Estimates, from a fitted model

Columns: ML-estimated total thermal conductivity [W/(cm K)]; ML-estimated bulk modulus B [GPa]; ML-estimated Hill shear modulus [GPa]; ML-estimated volume per atom [Å³/atom]; ML-estimated highest phonon frequency [cm⁻¹]
Na0.96Ag0.04BiTe2 | 0.0062 30 16.1 32.3 140
TlTe2 | 0.0069 24 11.3 33.4 140
AlAu2Pd | 0.319 160 32.5 15.47 230
O3ReSr | 0.055 180 82 12.38 720
C6MnN3O3Sb | 0.0294 19 8.6 18.96 2100
cubic Cu3NbS3.94Se0.06 (P-43m) | 0.0387 44 25.4 20.3 430
orthorhombic MgGe0.92Si0.08N2Yb0.02O0.03 (Pna21) | 0.159 160 91 11.69 870
InLiO5W | 0.0310 110 51 11.87 900
Y0.6Er0.4PO4 | 0.065 140 63 12.02 1100
AsDyFe | 0.0287 100 53 18.31 240
SnTe0.1Se1.9 | 0.0334 33 18.3 26.3 250
Ge7Sn11Yb4Zn24 | 0.172 63 28.7 20.0 220
Gd3InO10Zr2 | 0.0160 160 80 13.42 750
NdNiSb | 0.061 90 40.4 22.1 200
ZnSnP1.2As0.8 | 0.0329 68 37.0 23.5 340
Br9LaTb2 | 0.0059 29 12.2 30.3 190